Approximate values from a learned model for materials that may not exist (not simulated directly)

At the ML-r²SCAN+rVV10 level, 2L-SnAsSe3 (remark: this method failed a lab check) shows a work of separation of 0.324 J/m².

According to ML-HSE06, AlZn6B3PdO14 (P-4) has an electronic permittivity of 3.88.

According to ML-r²SCAN+rVV10, the monoclinic Ag6In2SbTe3 (001) surface (C2/m) has a work function of 4.69 eV.

At the ML-HSE06 with spin–orbit coupling level, the In0.3125Ga0.6875As0.4375Sb0.5625–Zn0.9375Hg0.0625Te heterointerface, strained to GaAs (001) (remark: this method failed a lab check) shows a hole barrier from the first layer into the second of 0.44 eV.

According to ML-HSE06, the (10-14) surface of Er(OH)3 (P63/m) (from the bulk band edges) (remark: 4f levels left out) has an ionization energy of 6.60 eV.

According to ML-r²SCAN+D3, Ge0.41As0.19Te0.27Se0.13 glass (remark: a learned potential made the glass) has a predicted gap without tail states of 1.10 eV.

According to ML-r²SCAN+rVV10 with HSE06 band edges, 1L WSSe (Se side down) in contact with Cu(110) (remark: this method failed a lab check) has an electron barrier of 0.76 eV.

At the ML-r2SCAN level, a crystalline W3VIr4 gate electrode on a-ZrO2, with 2 O/nm² at the interface (remark: a learned potential made the glass) shows a unrelaxed work of separation of 3.36 J/m².

According to an ML model of a dielectric-dependent hybrid with spin–orbit coupling, the NaTaO3–Pb0.5Ba0.5TiO3 heterointerface, strained to SrTiO3 (001) (remark: this method failed a lab check) has a hole barrier from the first layer into the second of -1.36 eV.

At the ML-r²SCAN+rVV10 level, 2L-V2S2N7F2 (remark: this method failed a lab check) shows a work of separation of 0.310 J/m².

At the ML-r²SCAN+rVV10 level, the (01-15) surface of Sc8Ge3PSe4 (R-3m) shows a work function of 3.87 eV.

At the ML model of a learned potential level, silicon scandium oxynitride glass (Sc/(Si+Sc) = 0.16, N/(N+O) = 0.06) shows a density of 2.43 g/cm³.

According to ML-r²SCAN+rVV10 with HSE06 band edges, the Nb(110) [Im-3m]/PbZrO3(001) [Pbam] interface (remark: this method failed a lab check) has an electron barrier of 0.37 eV.

According to ML-r²SCAN+rVV10 with HSE06 band edges, the Ta2N(10-10) [P-31m]/KN3(112) [I4/mcm] interface (remark: this method failed a lab check) has an electron barrier of 1.93 eV.

According to ML-r2SCAN, an isolated Si impurity in bcc Mo has a heat of solution from its element of -0.54 eV.

According to ML-r²SCAN+rVV10 with HSE06 band edges, the corundum-structured Ga2O3(11−20)/Nb(110) interface has an electron barrier of 0.30 eV.

At the ML model of the study of adsorption in HSE06 (starting from r²SCAN+rVV10's structures) level, the (100) surface of Mg2Au9Zn3 (C222) shows an adsorption energy of S by HSE06 of -0.73 eV.

At the ML-r2SCAN level, trigonal Th2Nb12Te3C3N4 (P-3m1) shows a phonon-limited resistivity at 300 K of 58 μΩ cm.

According to ML-GW (G0W0 from r²SCAN), monoclinic WSb2O6 (P21) has a predicted band gap of 3.36 eV.

According to ML-r2SCAN, monoclinic Gd2Ge2O7 (P21/c) has an electronic permittivity of 3.53.

According to ML-r2SCAN, the a-SiO2/a-HfO2 heterostructure with a ternary oxide interlayer of 75 cation% Lu and 25 cation% Hg (remark: a learned potential made the glass; this method failed a lab check; the HfO2 is largely crystalline) has a threshold shift of -0.539 V.

At the ML-r2SCAN level, Y0.47Sr0.3Si0.17Ta0.06O1.495 glass (remark: a learned potential made the glass) shows a predicted gap with tail states of 4.03 eV.

According to ML-r²SCAN with HSE06's shift, amorphous Al92Ir8 oxide (remark: a learned potential made the glass; this method failed a lab check) has a predicted Tauc gap of 4.88 eV.

At the ML-r²SCAN+rVV10 with HSE06 band edges level, a F atom occupying a Te lattice site in beta-Tl2TeO3 (remark: further charges may be stable) shows a transition level above valence band (0/-1) of 1.21 eV.

At the ML-r²SCAN with HSE06 band edges level, LaGe on β-Ga2O3(-201) (remark: this method failed a lab check) shows an electron barrier of -0.26 eV.

At the ML-r2SCAN level, the monoclinic PdAg4Au3 (510) surface (C2/m) shows a surface energy of 0.98 J/m2.

At the ML-r²SCAN+rVV10 level, the ReB2(11−20)/Zn(0001) interface (remark: this method failed a lab check) shows a work of separation of 2.87 J/m².

According to ML-r2SCAN, the tetragonal V2FeCo (001) surface (I4/mmm) has a surface energy of 2.81 J/m2.

At the ML-r²SCAN+rVV10 level, orthorhombic Sr5Te3PbSe3 (Cmcm) shows a bulk modulus of 42.1 GPa.

According to ML-r2SCAN, orthorhombic Ca7ThN6 (Ibam) (remark: without LO-TO splitting) has a highest zone-center phonon frequency of 591 cm-1.